Co3OF5 (Cm) was studied in ML-r2SCAN+U+rVV10 and HSE06, where its electronic part of the polarisability (α<sub>el</sub>) equals 10.5 Å³ per formula unit.